Estimates for ideal, clean interfaces

## LaMg(111)/FeNi3(111) junction
ML-estimated r2SCAN+rVV10 results
work of separation: 2.88 J/m²

## Hf3AlN(001)/MnSb(10-10) junction
ML-estimated r2SCAN+rVV10 results
work of separation: 2.47 J/m²